Surrogate-model predictions

Formula; Functional; Remark; Result
orthorhombic AuSn4(010)/hexagonal Co(10-10) interface; estimated r²SCAN+rVV10; -; separation work 2.64 J m-2
P41212 Ti5Si4(101) on Fd-3m MgCu2(100); estimated r²SCAN+rVV10; -; separation work 2.95 J m-2
tetragonal HfH2(112)/δ-NbN(100) interface; estimated r²SCAN+rVV10; -; separation work 2.63 J m-2
tetragonal HfSiS(001)/orthorhombic V6Si5(010) interface; estimated r²SCAN+rVV10; -; separation work 1.22 J m-2
cubic NbC(100)/cubic MgAu(111) interface; estimated r²SCAN+rVV10; -; separation work 1.54 J m-2
La(111) on MoSi-ended Mo3Si(001) (A15 structure); estimated r²SCAN+rVV10; this method has passed no lab check, and failed one on pairs that react; ideal work of separation (W_sep) 3.05 J m-2
P63/mmc Ti2GaC(10-10) on I-4 BAsO4(100); estimated r²SCAN+rVV10; this method failed a lab check: work of separation; separation work 1.57 J m-2
F-43m SiC(110) on P2/c ScNbO4(110); estimated r²SCAN+rVV10; -; separation work 2.13 J m-2
orthorhombic Y3Ge5(001)/cubic NbO(100) interface; estimated r²SCAN+rVV10; -; separation work 3.81 J m-2
orthorhombic Ti9Se2(010)/orthorhombic OsP2(010) interface; estimated r²SCAN+rVV10; this method failed a lab check: work of separation; separation work 2.5 J m-2
interface between Ni(111) and SrF2(111); estimated r²SCAN+rVV10; this method failed a lab check: a work of adhesion's change between two substrates; ideal work of separation (W_sep) 0.55 J m-2
B2 ErMg(111)/hexagonal VP(10-10) interface; estimated r²SCAN+rVV10; -; separation work 2.8 J m-2
tetragonal W2B(001)/fcc Pd(100) interface; estimated r²SCAN+rVV10; -; separation work 5.89 J m-2
Pm-3n Nb3Au(100) on P4/nmm WO3(001); estimated r²SCAN+rVV10; this method failed a lab check: work of separation; separation work 3 J m-2
β′-NbRu(111)/wurtzite-stannite Cu2MgSiSe4(010) interface; estimated r²SCAN+rVV10; this method failed a lab check: work of separation; separation work 2.15 J m-2
orthorhombic Ca3VN3(010)/trigonal La2O2S(01-11) interface; estimated r²SCAN+rVV10; -; separation work 0.81 J m-2
Ibam SiS2(100) on P63/mmc BaAgSb(0001); estimated r²SCAN+rVV10; -; separation work 0.31 J m-2
Sr(111) on Mo2C(111) (ζ-Fe2N structure); estimated r²SCAN+rVV10; this method has passed no lab check, and failed one on pairs that react; ideal work of separation (W_sep) 2.16 J m-2
cubic CsPbCl3(110)/cubic BaO(100) interface; estimated r²SCAN+rVV10; -; separation work 0.35 J m-2
I4/mcm TiSb2(110) on Pnma YScO3(110); estimated r²SCAN+rVV10; this method failed a lab check: work of separation; separation work 1.67 J m-2
monoclinic Hf2Te(100)/cubic Nb3Sn(111) interface; estimated r²SCAN+rVV10; -; separation work 2.31 J m-2
cubic InP(110)/tetragonal Cu2CdSiTe4(001) interface; estimated r²SCAN+rVV10; -; separation work 0.56 J m-2
fcc Th(110)/orthorhombic KAuO2(001) interface; estimated r²SCAN+rVV10; this method failed a lab check: work of separation; separation work 0.23 J m-2
hexagonal Hf(10-10)/orthorhombic NiSi(001) interface; estimated r²SCAN+rVV10; -; separation work 5.53 J m-2
tetragonal TiAl(110)/monoclinic MoO2(010) interface; estimated r²SCAN+rVV10; -; separation work 2.91 J m-2
interface between Li(110) and graphite-type C(0001); estimated r²SCAN+rVV10; this method failed its lab check; ideal work of separation (W_sep) 0.75 J m-2
orthorhombic CoB(210)/tetragonal Sr2TiO4(001) interface; estimated r²SCAN+rVV10; this method failed a lab check: work of separation; separation work 1.46 J m-2
I-4 Ni3P(101) on P6/mmm LaZn5(0001); estimated r²SCAN+rVV10; -; separation work 3.01 J m-2
fcc Al(100)/hexagonal Ti5Si3(10-10) interface; estimated r²SCAN+rVV10; -; separation work 3.49 J m-2
Fd-3m ZnGa2O4(111) on R-3c InF3(01-12); estimated r²SCAN+rVV10; -; separation work 1.08 J m-2
Im-3m Li(111) on P-6m2 WC(10-10); estimated r²SCAN+rVV10; -; separation work 2.93 J m-2
P-3m1 Nd2O3(0001) on P-3m1 SnSe2(0001); estimated r²SCAN+rVV10; -; separation work 0.54 J m-2